Predictions of a model fitted to DFT for materials that may not exist (not simulated directly)

With ML-r²SCAN+rVV10, we obtain for orthorhombic AgCs2NbSe4 [Fddd, no. 70] a r2SCAN-BTE orientationally averaged lattice thermal conductivity at 300 K in the isotopically pure limit of 0.4 W m⁻¹ K⁻¹.

With ML-r2SCAN meta-GGA, we obtain for tetragonal ordered Hf0.5Ti0.5O2 [I41/amd, no. 141] (temperature: 300) a r2SCAN-BTE orientationally averaged lattice thermal conductivity at 300 K in the isotopically pure limit of 7 W m⁻¹ K⁻¹.